Machine-learning estimates, not calculations

surrogate HSE06 hybrid DFT gives Mn_i-H_i in Si a binding energy (positive if they attract) (Fermi level at mid-gap) of 1.55 eV. estimated HSE06 hybrid DFT predicts that F on C's site next to Mg on Si's site in 4H-SiC (P63mc) has a binding energy (positive if they attract) (Fermi level at mid-gap) of 3.4 eV. surrogate HSE06 hybrid DFT gives Zn_Mg-C_Mg in MgO a binding energy (positive if they attract) (C_Mg(0) + Zn_Mg(0) → C_Mg–Zn_Mg(0)) of 0.77 eV. ML-HSE06 hybrid DFT predicts that Y_Ga-P_O in β-Ga2O3 (No. 12) has a binding energy (positive if they attract) (P_O(+1) + Y_Ga(0) → P_O–Y_Ga(+1)) of -0.2 eV. estimated HSE06 hybrid DFT gives S_O-Hf_Si in alpha-quartz SiO2 a binding energy (positive if they attract) (Hf_Si(0) + S_O(0) → Hf_Si–S_O(0)) of 0.08 eV. surrogate HSE06 hybrid DFT gives P on Ge's site next to interstitial Li in α-quartz GeO2 (P3121) a binding energy (positive if they attract) (P_Ge(+1) + Li_i(+1) → P_Ge–Li_i(+2)) of -0.73 eV. ML-HSE06 hybrid DFT gives interstitial N next to interstitial Na in α-Al2O3 (R-3c) a binding energy (positive if they attract) (Fermi level at the conduction band's bottom) of 0.61 eV. ML-predicted HSE06 hybrid DFT predicts that Se on O's site next to Y on Zr's site in HfZrO4 (Pc) (an ordered alloy) has a binding energy (positive if they attract) (Se_O(-2) + Y_Zr(-1) → Se_O–Y_Zr(-3)) of 0.06 eV.